Estimates, from a fitted model

For each compound: ML-estimated energy gap [eV]; ML-estimated heat of formation [eV/atom]; ML-estimated room-temperature thermal conductivity [W/mK]; ML-estimated volume per atom [Å³/atom]; ML-estimated temperature of fusion [K]
ZnI1.6Cl0.4 | 4.52 -0.9 1.01 35.4 667
C2 Ni1 O2 | 2.62 -0.66 8.3 12.68 1051
Cd1 La2 S7 Si1 Sr1 | 3.03 -1.8 0.79 23.6 1492
Sn0.13Ca0.87S | 3.15 -2.2 2.43 23.2 1937
Ag1 P2 Se6 Ta1 | 1.23 -0.39 1.63 23.9 1006
Nd2HfCo3Se8 | 0.54 -1.2 0.92 21.4 1399
Ca1 N10 Ti7 | 1.15 -1.6 5.6 10.62 2077
CsPb2Cl0.45Br4.55 | 3.65 -1.3 0.268 33.7 732
KLa2CuTe4 | 1.33 -1.4 1.02 33.5 1354
Pb0.91Ag0.09Se (Fm-3m) | 0.32 -0.47 0.67 28.2 1155
Al0.12Ga0.38In0.5As | 1.00 -0.37 5.0 25.1 1220
BiP3(CaO4)3 | 4.13 -2.8 1.81 12.86 1480
Bi1 Ni1 S3 | 0.58 -0.38 1.45 19.94 1055
ScAlSeC | 1.44 -1.1 7.9 16.19 2098
Sb0.68Bi0.32SI | 1.70 -0.35 0.71 29.6 732
Ga2Bi4S3O18 | 3.58 -1.6 1.40 13.02 1130
ZrSe1.97Te0.03 | 1.06 -1.5 5.2 25.2 1639
Ge0.001Pb0.88Se1.119 | 0.41 -0.40 1.32 28.8 971
RbSr2Ta3O10 | 3.76 -3.2 1.91 14.51 1917
Al2 Ca3 S15 Tb6 | 2.83 -2.2 1.12 21.6 1642
Ga1.21Sb0.79Se0.3 | 0.78 -0.32 9.0 26.8 1017
Cs2NaZn0.1Si0.9F6 | 8.79 -3.3 0.99 17.03 909
LiCu3TiS3.97Te0.03 | 2.18 -0.9 2.39 18.49 1289
Na1 Se2 Y1 | 3.23 -1.9 3.12 25.4 1698